# Predictions of a model fitted to DFT (not calculations)

ML-r²SCAN+rVV10 gives Sr₂Ta₂O₇(010) (Cmcm) on a Ge(110) (Fd-3m) substrate, coincidence cell 3 (remark: this method failed a lab check) a work of separation of 0.7 J m-2.
ML-r²SCAN+rVV10 gives Pm-3m Ba3SnO(110) on P63/mmc MnTe(10-12) (remark: this method failed a lab check) a work of separation of 0.8 J m-2.
ML-r²SCAN+rVV10 predicts that BaSrTi₂O₆(100) (I4mm) [perovskite (110)] on a Ta₂N(10-10) (P-31m) substrate (remark: this method failed a lab check) has a work of separation of 2.5 J m-2.
ML-r²SCAN+rVV10 predicts that P63/mmc Ru(10-11) on Fm-3m Ir(110) (remark: this method failed a lab check) has a work of separation of 6.1 J m-2.
ML-r²SCAN+rVV10 predicts that AlInN₂(100) (Pmc2₁) [wurtzite (11-20)] on a BeO(10-10) (P6₃mc) substrate (remark: this method failed a lab check) has a work of separation of 1.2 J m-2.
ML-r²SCAN+rVV10 gives Ti₅Se₄(110) (I4/m) on a Cu(111) (Fm-3m) substrate, coincidence cell 2 (remark: this method failed a lab check) a work of separation of 1.5 J m-2.
ML-r²SCAN+rVV10 gives AlAs(110) (F-43m) on a ZnF₂(110) (P4₂/mnm) substrate (remark: this method failed a lab check) a work of separation of 1.1 J m-2.
ML-r²SCAN+rVV10 gives PtAs₂(100) (Pa-3) on an AcBr₃(10-10) (P6₃/m) substrate (remark: this method failed a lab check) a work of separation of 0.3 J m-2.
ML-r²SCAN+rVV10 predicts that ScTaO₄(010) (P2/c) on a V₃Sb(100) (Pm-3n) substrate, coincidence cell 4 (remark: this method failed a lab check) has a work of separation of 2.3 J m-2.
ML-r²SCAN+rVV10 gives F-43m GaP(100) on Fm-3m NiO(100) (remark: this method failed a lab check) a work of separation of 1.3 J m-2.
ML-r²SCAN+rVV10 gives MgCN₂(01-12) (R-3m) on a SrO(100) (Fm-3m) substrate (remark: this method failed a lab check) a work of separation of 0.6 J m-2.
ML-r²SCAN+rVV10 gives Fd-3m Si(111) on Fm-3m TiN(100) (remark: this method failed a lab check) a work of separation of 1.7 J m-2.
ML-r²SCAN+rVV10 gives Pm-3n W(110) on F-43m ZnS(110) (remark: this method failed a lab check) a work of separation of 2.5 J m-2.
ML-r²SCAN+rVV10 predicts that VP(10-10) (P6₃/mmc) on a PtS(101) (P4₂/mmc) substrate (remark: this method failed a lab check) has a work of separation of 1.6 J m-2.
ML-r²SCAN+rVV10 predicts that Pn-3m SiC2N4(110) on P42/mnm IrO2(101) (remark: this method failed a lab check) has a work of separation of 1.1 J m-2.
ML-r²SCAN+rVV10 gives Ba₂HfS₄(001) (I4/mmm) on a KAuO₂(010) (Pmmm) substrate (remark: this method failed a lab check) a work of separation of 0.3 J m-2.